Estimates, from a fitted model

Slide 4: Al₂Li at a glance
ML-estimated ΔH_f: -0.05 eV per atom
Slide 4: Cl₁₆K₅Li₂Nd₂Tl at a glance
ML-estimated ΔH_f: -2.1 eV per atom